Rough figures, taken from calculations and perturbed at random

compound; space group; case; method; remark; result
C; Fd-3m; vacancy of C next to interstitial H; approximate HSE06; -; pair binding energy ((V_C–H_i) (q = 0) from V_C (q = 0) + H_i (q = 0), energy released on pairing) 6.06 eV
diamond cubic Si; -; germanium-antimony pair (GeSi–SbSi); approximate HSE06; -; pair binding energy ((Ge_Si–Sb_Si) (q = +1) from Ge_Si (q = 0) + Sb_Si (q = +1), energy released on pairing) 0.09 eV
HfZrO4; Pc; Si on Hf's site next to W on Hf's site, an ordered alloy; approximate HSE06; -; pair binding energy ((Si_Hf–W_Hf) (q = 0) from Si_Hf (q = 0) + W_Hf (q = 0), energy released on pairing) 0.03 eV
m-HfO2; -; tin-copper pair (Sn_Hf–Cu_i); approximate HSE06; -; pair binding energy ((Sn_Hf–Cu_i) (q = +1) from Sn_Hf (q = 0) + Cu_i (q = +1), energy released on pairing) -0.18 eV
wurtzite ZnO; P6_3mc; fluorine-indium pair (FO–InZn); approximate HSE06; -; pair binding energy ((F_O–In_Zn) (q = 0) from F_O (q = +1) + In_Zn (q = +1) + 2 e⁻, energy released on pairing) -0.14 eV
molybdenite (MoS2); P6_3/mmc; fluorine-fluorine pair (FS–FS); approximate HSE06; -; pair binding energy ((F_S–F_S) (q = +1) from F_S (q = 0) + F_S (q = +1), energy released on pairing) 0.18 eV
zinc-blende InP; -; carbon-oxygen pair (CP–OP); approximate HSE06; -; pair binding energy ((C_P–O_P) (q = 0) from C_P (q = -1) + O_P (q = +1), energy released on pairing) 0.49 eV
wurtzite GaN; P6_3mc; carbon-phosphorus pair (CGa–PN); approximate HSE06; "C_Ga–P_N(+5) may not be converged; C_Ga–P_N can rearrange into a lower defect"; pair binding energy ((C_Ga–P_N) (q = +5) from C_Ga (q = +2) + P_N (q = +1) + 2 h⁺, energy released on pairing) 2.86 eV